Calculated results with some random noise added

approximate r2SCAN run on GaN (P63mc), Ge migration by the interstitial mechanism, wurtzite, charge +2 finished: migration barrier in the (0 0 1) plane = 0.55 eV
approximate HSE06 run on elemental silicon, Coᵢ-C(Si) pair finished: binding energy for neutral pair from neutral constituents (positive = bound) = 0.44 eV
approximate r2SCAN run on rutile tin(IV) oxide (P4₂/mnm), Au hopping between interstitial positions, +1 charge state finished: migration barrier height along [0 0 1] = 0.06 eV
approximate HSE06 run on ferroelectric orthorhombic hafnium(IV) oxide, Ti(Hf)-N(O) pair finished: (2-/-) charge transition level above the VBM = 4.05 eV
approximate HSE06 run on germanium, Ga(Ge)-Ga(Ge) pair (remark: Ga_Ge–Ga_Ge(0) may not be converged) finished: binding energy for p-type limit, EF = Ev (positive = bound) = 0.01 eV
approximate HSE06 run on zinc telluride, Ar hopping between interstitial positions, neutral finished: migration barrier in all three dimensions = 0.95 eV
approximate HSE06 run on monoclinic zirconium(IV) oxide (P2₁/c), V(O)-mediated N(O) diffusion, -1 charge state finished: migration barrier height along [0 1 0] = 2.7 eV
approximate HSE06 run on Cu2O (Pn-3m), Zn on Cu's site next to Zn on Cu's site finished: binding energy for Zn(Cu) (q = +1) + Zn(Cu) (q = +1) -> (Zn(Cu)–Zn(Cu)) (q = +2) (positive = bound) = 0.31 eV
approximate HSE06 run on 2H-tungsten(IV) sulfide, Ta(W)-C(S) pair finished: binding energy for C(S) (q = -1) + Ta(W) (q = -1) -> (C(S)–Ta(W)) (q = -2) (positive = bound) = -0.94 eV
approximate HSE06 run on ordered Hf₀.₅Zr₀.₅O₂ (Pc), Oᵢ-Hᵢ pair, an ordered alloy finished: binding energy for neutral pair from neutral constituents (positive = bound) = 2.63 eV
approximate HSE06 run on 2H-moly disulfide, P(S)-N(S) pair finished: binding energy for N(S) (q = 0) + P(S) (q = -1) + h⁺ -> (N(S)–P(S)) (q = 0) (positive = bound) = 0.45 eV
approximate HSE06 run on α-quartz silicon(IV) oxide (P3₂21), Cuᵢ-Ge(Si) pair finished: binding energy for neutral pair from neutral constituents (positive = bound) = 0.87 eV
approximate HSE06 run on corundum (aluminum(III) oxide), Y(Al)-La(Al) pair (remark: some electrons of La_Al–Y_Al(-2) may be the host's own) finished: (2-/-) charge transition level above the VBM = 7.66 eV
approximate HSE06 run on 4H-carborundum, Oᵢ-C(Si) pair (remark: C_Si–O_i can rearrange into a lower defect) finished: binding energy for neutral pair from neutral constituents (positive = bound) = 1.31 eV
approximate HSE06 run on zinc-blende GaAs (F-43m), N on As's site next to O on As's site finished: binding energy for neutral pair from neutral constituents (positive = bound) = 0.15 eV
approximate HSE06 run on InGaZnO4 (P2/m), N on O's site next to a vacancy of Zn, an ordered alloy (remark: N_O–v_Zn(+2) can rearrange into a lower defect; the host may rearrange around N_O–v_Zn(+2); N_O–v_Zn can rearrange into a lower defect; N_O(+4) may not be converged) finished: binding energy for N(O) (q = +4) + V(Zn) (q = -2) -> (N(O)–V(Zn)) (q = +2) (positive = bound) = 4.73 eV